Within ML-r2SCAN, PaSi3 (P63/mmc) is found to have a K_0 of 125 GPa. the Al₀.₁₂₅In₀.₈₇₅As–GaSb₀.₈₁₂₅P₀.₁₈₇₅ heterointerface, coherently strained to (110)-oriented AlAs₀.₀₆₂₅Sb₀.₉₃₇₅ was studied in ML-HSE06 with spin–orbit coupling (remark: this method failed a lab check), where its conduction band offset ΔE_c (positive if lower in In₀.₈₇₅Al₀.₁₂₅As) equals 0.50 eV. Within ML-r²SCAN+rVV10, amorphous Zr48La35P17 oxide (remark: a learned potential made the glass) is found to have a mass density of 5.31 g/cm^3. Within ML-r²SCAN+rVV10, amorphous P60Hf24Mo10Si6 oxynitride with 11% N (remark: a learned potential made the glass) is found to have a formation energy per atom of -2.61 eV per atom. amorphous La86Si7Al7 oxynitride with 6% N was studied in ML-r²SCAN+rVV10 (remark: a learned potential made the glass), where its formation energy per atom equals -3.48 eV per atom. Si on Al's site in Al2RhSe5 (C2/m) was studied in ML-r²SCAN+rVV10 with HSE06 band edges (remark: further charges may be stable), where its acceptor ionization energy (0/-) equals 0.96 eV. Within ML-r²SCAN with HSE06 band edges, the AlGaN₂(0001)/YS interface (remark: this method failed a lab check) is found to have an E_c − E_F at the interface of 1.34 eV. the HfSiS/ML Bi₂Te₃ contact was studied in ML-r²SCAN+rVV10 with HSE06 band edges (remark: this method failed a lab check), where its E_c − E_F at the interface equals -0.31 eV. Sn(100) on Ti2N(110) (anti-rutile structure) was studied in ML-r²SCAN+rVV10 (remark: this method failed a lab check), where its interface separation energy equals 2.71 J/m². Within ML-r²SCAN+D3, a-Se₀.₃₁Te₀.₃₁Ge₀.₂₅Ga₀.₁₃ (remark: a learned potential made the glass) is found to have a formation energy per atom of -0.18 eV per atom. Within ML-r2SCAN, La₄Y₃GaMoO₁₅ (I2₁2₁2₁) (at 300 K) is found to have a κ_L (isotopically pure) of 2.38 W/(m K). ScAl₅C₄O (R3m) was studied in ML-r²SCAN+rVV10, where its G equals 130 GPa. AgPt₄Sb (Pm) was studied in ML-r2SCAN, where its ΔH_f equals -0.16 eV per atom. Within an ML model of a dielectric-dependent hybrid with spin–orbit coupling, β-Al0.75In0.5Ga0.75O3/β-Al0.75Ga1.25O3 on β-Al1.5In0.25Ga0.25O3(001) (remark: this method failed a lab check) is found to have a conduction band offset ΔE_c (positive if lower in β-Al₀.₇₅In₀.₅Ga₀.₇₅O₃) of 0.69 eV. Within ML-HSE06, a native O interstitial in La₂PdSiO₆ (P1̄) (remark: further charges may be stable) is found to have a donor level (+/0) above E_v of 0.52 eV. La₂NSF (C2/m) (at 300 K) was studied in ML-r2SCAN, where its κ_L (isotopically pure) equals 3.9 W/(m K). Within ML-PBEsol, HfZnTa₂ (116) (I4/mmm) is found to have a WF of 4.03 eV. Within ML-HSE06 with spin–orbit coupling, the In₀.₄₃₇₅Al₀.₅₆₂₅As₀.₂₅P₀.₇₅–Al₀.₄₃₇₅In₀.₅₆₂₅P heterointerface, coherently strained to (001)-oriented GaAs (remark: this method failed a lab check) is found to have a valence band offset ΔE_v (positive if lower in In₀.₅₆₂₅Al₀.₄₃₇₅P) of 0.09 eV. Within ML-r2SCAN, AlAmOTe (P4/nmm) is found to have a bare plasma frequency ω_pl of 1.39 eV. Within ML-r²SCAN with hybrid band edges, a ML WS₂ channel with an a-BTe₀.₉₁N₀.₃₉ dielectric (remark: a learned potential made the glass; this method failed a lab check) is found to have a conduction band offset ΔE_c (positive if lower in WS₂) of 1.22 eV. Within ML-HSE06 on a learned potential's paths, O migration by the vacancy mechanism in Ca2ZnO3 (P-3m1) (charge: 2, path: the easiest) is found to have a diffusion energy barrier of 0.82 eV. Within ML-r²SCAN+rVV10 with HSE06 band edges, the cubic NaCl(100)/orthorhombic PdSe₂(001) heterointerface is found to have a valence band offset ΔE_v (positive if lower in PdSe₂) of -2.64 eV. CaTeF₆ (P1) was studied in ML-HSE06, where its estimated energy gap equals 6.42 eV. Be2GeO4 (Pnnm) was studied in ML-r2SCAN, where its mean κ_lat at room temperature with no phonon–isotope scattering (r2SCAN phonon BTE) equals 23.1 W/(m K).